The following values are all machine-learning estimates of the named functional's results, rather than calculations or measurements. Some random noise has been added.

The value we adopt for the estimated r²SCAN relaxed work of separation of W (110) on TiC (001) with sulfur at 0.58 monolayer coverage trapped beneath the film (remark: not checked against measurements) is 0.4 J/m².
With exchange and correlation described by estimated r²SCAN, the separation energy per unit area (after relaxation, impurity kept on the side that minimizes the energy) for the W (110)/Nb2O5 (111) junction incorporating 1.00 ML of chlorine (remark: not checked against measurements) is 0.14 J/m².
In the estimated r²SCAN description of the Ru (0001)/ZrC (110) junction incorporating 12.8 carbon atoms per square nanometre (remark: not checked against measurements), the work of separation is about 3.2 J/m².
Within the estimated r²SCAN approximation, the work of separation (relaxed, with the impurity staying on whichever surface gives the lower energy) for the Cu (001)/B-terminated TiB2 (0001) interface after the addition of silicon at 0.83 monolayer coverage (remark: not checked against measurements) takes the value 2.7 J/m².
Here the relaxed separation energy per unit area for the Cu (111)/WSi2 (001) interface with chlorine impurities at 3.6e14 cm⁻² (remark: this method has passed no lab check, and failed one on pairs that react) is given by estimated r2SCAN+rVV10 as about 1.0 J/m².
Note on the Al (111)/β-silicon nitride-type Si3N4 (10-10) junction incorporating sulfur impurities at 9.1e14 cm⁻² (remark: not checked against measurements): relaxed film-substrate work of separation with estimated r²SCAN is 1.4 J/m².
For a system consisting of NiAl (110) on CoSi2 (111) with hydrogen at an areal density of 5.1 nm^-2 where the two meet (remark: this method has passed no lab check, and failed one on pairs that react), the estimated r2SCAN+rVV10 relaxed work of separation is 2.49 J/m².
For a system consisting of a layer of Ag (001) on a substrate of Ta-terminated ε-TaN-type TaN (0001) with fluorine at 0.87 monolayer coverage sandwiched between them (remark: not checked against measurements), the estimated r²SCAN relaxed adhesion energy (work per area to split the interface, minimized over which surface keeps the impurity) is 0.14 J/m².
Modelling Sc-terminated ScB2 (0001) coated with Bi (0001), with nitrogen at 12.6 atoms per nm² at the boundary (remark: not checked against measurements) with estimated r²SCAN, one finds that the work of separation is about 0.29 J/m².
The value we adopt for the estimated r²SCAN relaxed film-substrate work of separation of the Rh (001)/ThO2 (111) boundary decorated with 6.5 atoms of carbon per square nanometre (remark: not checked against measurements) is about 0.7 J/m².
Evaluating the interfacial work of separation (both surfaces relaxed, impurity retained by the one that binds it more strongly) for Au (111) bonded to LiNbO3 (11-20) with 9.8 atoms/nm² of sulfur in between (remark: this method failed a lab check: a work of adhesion's change between two substrates) with estimated r2SCAN+rVV10 gives 0.5 J/m².
System: the Ni (001)/N-terminated ε-TaN-type TaN (11-21) interface with 5.7 oxygen atoms per square nanometre (remark: not checked against measurements); functional: estimated r²SCAN; work of separation (relaxed, with the impurity staying on whichever surface gives the lower energy): about 1.8 J/m².
For a film of Ir (001) on Ta2O5 (110) with 2.7 boron atoms per square nanometre at the interface (remark: not checked against measurements), the estimated r²SCAN interfacial work of separation is 0.9 J/m².
In the case of the Au (001)/CoSi (110) stack with 12.3 atoms/nm² of oxygen between the layers (remark: this method has passed no lab check, and failed one on pairs that react), the relaxed work of separation (impurity left on the energetically preferred surface) from estimated r2SCAN+rVV10 is 0.84 J/m².
Applied to the Nb (110)/LaScO3 (010) interface with sulfur at 9.2 atoms per nm² (remark: not checked against measurements), estimated r²SCAN gives the relaxed interfacial work of separation as 0.7 J/m².
Method: estimated r²SCAN; property: relaxed adhesion energy (work per area to split the interface, minimized over which surface keeps the impurity); structure: Sc (0001) deposited over a sheet density of 7.9e14 zirconium atoms per cm² on Si2N2O (110) (remark: not checked against measurements); value: about 2.46 J/m².
For the Cu (111)/VB (101) stack with 11.8 atoms/nm² of oxygen between the layers (remark: not checked against measurements), the estimated r²SCAN work of adhesion (energy per area to part the interface into relaxed surfaces, leaving the impurity where the energy is lower) is 0.5 J/m².
